Formula	Functional	Valence band step from the substrate to the film [eV]
Cu₂MgSiS₄(010) on top of SnSe(100) (Pnma)	ML-r²SCAN+rVV10 with HSE06 band edges	-1.0
SrZnO₂(001) on top of GeAsSe(001)	ML-r²SCAN+rVV10 with HSE06 band edges	-0.3
cubic ZnS(110) on top of TlCl(100)	ML-r²SCAN+rVV10 with HSE06 band edges	-0.9
SrMg₂Bi₂(0001) on top of Te₂O₅(001)	ML-r²SCAN+rVV10 with HSE06 band edges	3.4